compound; symmetry; case; method; result
orthorhombic BiSbO2S; Pnma, #62; (100) face, from the bulk band edges; ML-r2SCAN+U; conduction band minimum below the vacuum level 3.50 eV
tetragonal Ni9Hg2Sb; P4/mmm, #123; -; ML-DFT-r2SCAN; net spin moment 0.262 μB/atom